Machine-learning estimates, not calculations

film of orthorhombic Cu₃Ge (001) on cubic LaNi₂ (100) by estimated r²SCAN+rVV10 => interfacial work of separation 2.71 J/m^2
film of cubic YH₂ (110) on orthorhombic Sr₃GeO (100) by estimated r²SCAN+rVV10 (remark: this method failed a lab check: work of separation) => interfacial work of separation 1.11 J/m^2
film of α-V₃S (101) on hexagonal Be (0001) by estimated r²SCAN+rVV10 => interfacial work of separation 3.09 J/m^2
Hf(0001) on LaGaO3(120) (orthorhombic perovskite structure) by estimated r²SCAN+rVV10 (remark: this method failed a lab check: a work of adhesion's change between two substrates) => interfacial work of separation 2.94 J/m^2
P4/mmm BaNb4O6(100) on Pm-3m BaSnO3(100) by estimated r²SCAN+rVV10 (remark: this method failed a lab check: work of separation) => interfacial work of separation 3.53 J/m^2
film of hexagonal LaCu₂ (101̄1) on cubic ThN (111) by estimated r²SCAN+rVV10 => interfacial work of separation 2.13 J/m^2
film of hexagonal Nb₂GaC (0001) on cubic CaS (100) by estimated r²SCAN+rVV10 (remark: this method failed a lab check: work of separation) => interfacial work of separation 1.24 J/m^2
P42/mnm TaO2(110) on R3m Sb2TeSe2(0001) by estimated r²SCAN+rVV10 (remark: this method failed a lab check: work of separation) => interfacial work of separation 0.55 J/m^2
film of D03-ordered Fe₃Al (100) on hexagonal Sc₅Ge₃ (0001) by estimated r²SCAN+rVV10 => interfacial work of separation 3.03 J/m^2
CuZn(110) on VSi-ended V3Si(001) (A15 structure) by estimated r²SCAN+rVV10 (remark: this method has passed no lab check, and failed one on pairs that react) => interfacial work of separation 3.57 J/m^2
P42/mnm Ti2N(110) on Pmc21 AlInN2(110) [wurtzite (10-10)] by estimated r²SCAN+rVV10 (remark: this method failed a lab check: work of separation) => interfacial work of separation 3.05 J/m^2
film of tetragonal Mo₅Si₃ (110) on orthorhombic BaCl₂ (100) by estimated r²SCAN+rVV10 (remark: this method failed a lab check: work of separation) => interfacial work of separation 0.82 J/m^2
Zn(0001) on NbN(001) (rock salt structure) by estimated r²SCAN+rVV10 (remark: this method has passed no lab check, and failed one on pairs that react) => interfacial work of separation 1.28 J/m^2
film of cubic Nb₃Pt (111) on body-centered cubic K (100) by estimated r²SCAN+rVV10 => interfacial work of separation 1.15 J/m^2
Cmcm HfGe2(001) on P21/m ZrS3(001) by estimated r²SCAN+rVV10 (remark: this method failed a lab check: work of separation) => interfacial work of separation 0.72 J/m^2
film of tetragonal Ba₂ZrO₄ (001) on monoclinic AlNbO₄ (001) by estimated r²SCAN+rVV10 => interfacial work of separation 0.73 J/m^2
film of C15 PrPt₂ (100) on hexagonal MoSe₂ (0001) by estimated r²SCAN+rVV10 (remark: this method failed a lab check: work of separation) => interfacial work of separation 0.94 J/m^2
film of hexagonal Zr₅Al₃C (101̄0) on hexagonal Zr₃Al₃C₅ (0001) by estimated r²SCAN+rVV10 => interfacial work of separation 2.55 J/m^2
film of rhombohedral Bi₂Te₂S (0001) on cubic CuI (111)A by estimated r²SCAN+rVV10 => interfacial work of separation 0.38 J/m^2
Pm-3m NiAl(111) on I41/amd TbVO4(100) by estimated r²SCAN+rVV10 (remark: this method failed a lab check: work of separation) => interfacial work of separation 1.71 J/m^2
Fm-3m Ac(100) on F-43m ZnSe(100) by estimated r²SCAN+rVV10 (remark: this method failed a lab check: work of separation) => interfacial work of separation 2.18 J/m^2
film of orthorhombic VB (111) on face-centered cubic Pd (110) by estimated r²SCAN+rVV10 => interfacial work of separation 4.2 J/m^2
film of α-Co₂Si (001) on tetragonal CdSnAs₂ (101) by estimated r²SCAN+rVV10 (remark: this method failed a lab check: work of separation) => interfacial work of separation 1.85 J/m^2
film of tetragonal CaHI (001) on hexagonal GaN (112̄0) by estimated r²SCAN+rVV10 => interfacial work of separation 0.27 J/m^2